compound; theory; interfacial energy [J m⁻²]
LaC₂ on GaSb(001); ML-DFT (r2SCAN); -0.37
Mo₃Si on N-terminated diamond(001); ML-DFT (r2SCAN); 3.23
VPt on AlN(000-1); ML-DFT (r2SCAN); 2.10
Co on GaN(000-1); ML-DFT (r2SCAN); 2.75
Ti3Pt5 on GaN(000-1); ML-DFT (r2SCAN); 1.50
Pd₂Si on diamond(001); ML-DFT (r2SCAN); 4.61
MgCu2 on O-terminated diamond(001); ML-DFT (r2SCAN); -3.71
Ta₅B₆ on AlGaN₂(0001); ML-DFT (r2SCAN); 1.47